Estimates for ideal, clean interfaces

- TaN-ended ε-Fe2N-structured Ta₂N (101̄1)–Ru (0001) interface: ML-predicted r2SCAN+rVV10 (remark: this method has passed no lab check, and failed one on pairs that react) work of separation (WoS) 3.7 J/m²
- Pb (100) [Fm3̄m]/Cu₃Au (100) [Pm3̄m] stack: ML-predicted r2SCAN+rVV10 work of interfacial separation 2 J/m²
- LiAlSi (110) [F4̄3m]/La₂O₂Te (103) [I4/mmm] stack: ML-predicted r2SCAN+rVV10 work of interfacial separation 0.9 J/m²
- P-6m2 TaN(11-20) on P-3m1 MgAl2C2(0001): ML-predicted r2SCAN+rVV10 (remark: this method failed a lab check: work of separation) work of interfacial separation 3 J/m²